A fitted model's guesses for materials that may not exist (not calculations).

According to ML-r2SCAN+rVV10, amorphous Te33Se67 (remark: a learned potential made the glass) has an E_form of 0.10 eV atom⁻¹.

According to ML-r2SCAN+rVV10, SiN0.923 glass (mass density 2.413 g cm⁻³) (remark: a learned potential made the glass) has an E_form of -0.74 eV atom⁻¹.